Output of a DFT surrogate for known or invented materials (not calculations):

amorphous Ir82La18 oxide
functional: ML-r2SCAN+rVV10
remark: a learned potential made the glass
E-modulus: 82 GPa

a-Ge0.5Ni0.25B0.14Si0.11
functional: ML-DFT-r2SCAN
remark: a learned potential made the glass; the modulus is about 15% above a fully relaxed glass's
E-modulus: 93 GPa

a-In0.54Al0.46Ox
functional: ML-r2SCAN+rVV10
remark: a learned potential made the glass
E-modulus: 122 GPa

amorphous silicon-carbon-hydrogen (27 at.% Si, 62 at.% C and 11 at.% H, density 2.538 g/cm³)
functional: ML-r2SCAN+rVV10
remark: a learned potential made the glass
E-modulus: 223 GPa

a-Nb0.43La0.3Ti0.27O2.06
functional: ML-r2SCAN+rVV10
remark: a learned potential made the glass
E-modulus: 86 GPa

amorphous In78Bi12Zr7Zn3 oxide
functional: ML-r2SCAN+rVV10
remark: a learned potential made the glass
E-modulus: 96 GPa

amorphous Ta68Nb25La7 oxide
functional: ML-r2SCAN+rVV10
remark: a learned potential made the glass
E-modulus: 82 GPa

amorphous calcium silicon oxynitride (Ca0.64Si0.36O0.28N0.72)
functional: ML-r2SCAN+rVV10
remark: a learned potential made the glass
E-modulus: 100 GPa

amorphous Hf41Ti26La23Ni10 oxide
functional: ML-r2SCAN+rVV10
remark: a learned potential made the glass
E-modulus: 116 GPa

a-Se0.47Ge0.35Te0.18
functional: ML-r2SCAN+rVV10
remark: a learned potential made the glass
E-modulus: 19.2 GPa

amorphous aluminum zirconium oxynitride (Al0.57Zr0.43O0.424N0.861)
functional: ML-r2SCAN+rVV10
remark: a learned potential made the glass
E-modulus: 169 GPa

amorphous S38Ag27Zn19In16 oxide
functional: ML-r2SCAN+rVV10
remark: a learned potential made the glass
E-modulus: 55 GPa

amorphous Al56Bi44 oxide
functional: ML-r2SCAN+rVV10
remark: a learned potential made the glass
E-modulus: 80 GPa

amorphous Mg72Se28 oxynitride with 21% N
functional: ML-r2SCAN+rVV10
remark: a learned potential made the glass
E-modulus: 100 GPa

a-Se0.7As0.18Ge0.12
functional: ML-r2SCAN+rVV10
remark: a learned potential made the glass
E-modulus: 13.5 GPa

a-Te0.78In0.11Nb0.11
functional: ML-r2SCAN+rVV10
remark: a learned potential made the glass
E-modulus: 22.8 GPa

amorphous silicon aluminum yttrium oxynitride (Si0.51Al0.27Y0.22O0.719N0.691)
functional: ML-r2SCAN+rVV10
remark: a learned potential made the glass
E-modulus: 152 GPa

a-Hf0.45Zr0.28Bi0.27O1.86
functional: ML-r2SCAN+rVV10
remark: a learned potential made the glass
E-modulus: 106 GPa

a-Te0.43Ge0.31Sb0.26
functional: ML-r2SCAN+rVV10
remark: a learned potential made the glass
E-modulus: 28.0 GPa

amorphous Zn40In37Sb23 oxide
functional: ML-r2SCAN+rVV10
remark: a learned potential made the glass
E-modulus: 102 GPa

a-Al0.7Zn0.3O1.35
functional: ML-r2SCAN+rVV10
remark: a learned potential made the glass
E-modulus: 131 GPa

a-In0.63Ga0.19Si0.18O1.59
functional: ML-r2SCAN+rVV10
remark: a learned potential made the glass
E-modulus: 100 GPa

a-Ge0.5Ba0.5O1.5
functional: ML-r2SCAN+rVV10
remark: a learned potential made the glass
E-modulus: 48.4 GPa

a-Ta0.81Bi0.19O2.31
functional: ML-r2SCAN+rVV10
remark: a learned potential made the glass
E-modulus: 82 GPa

a-Te0.38As0.22Se0.22S0.18
functional: ML-r2SCAN+rVV10
remark: a learned potential made the glass
E-modulus: 16.8 GPa

a-S0.75Ge0.16Te0.09
functional: ML-r2SCAN+rVV10
remark: a learned potential made the glass
E-modulus: 12.3 GPa

amorphous Co80B20 at 2.550 g/cm³
functional: ML-r2SCAN+rVV10
remark: a learned potential made the glass
E-modulus: 239 GPa

a-S0.72Sb0.24Te0.04
functional: ML-r2SCAN+rVV10
remark: a learned potential made the glass
E-modulus: 17.1 GPa

amorphous C42Si35B14N9 at 2.866 g/cm³
functional: ML-r2SCAN+rVV10
remark: a learned potential made the glass
E-modulus: 312 GPa

a-Si-C (45 at.% C, balance Si, density 2.397 g/cm³)
functional: ML-r2SCAN+rVV10
remark: a learned potential made the glass
E-modulus: 186 GPa

amorphous hafnium yttrium oxynitride (Hf0.67Y0.33O1.404N0.288)
functional: ML-r2SCAN+rVV10
remark: a learned potential made the glass
E-modulus: 138 GPa

amorphous Ge3Se83Te14
functional: ML-r2SCAN+rVV10
remark: a learned potential made the glass
E-modulus: 13.0 GPa